Predictions of a model fitted to DFT for real and hypothetical materials (not calculations)

We ran ML-r²SCAN on RbNaTe5 (Cm) and found that its band gap Eg neglecting spin-orbit coupling (r2SCAN) is 0.4 eV.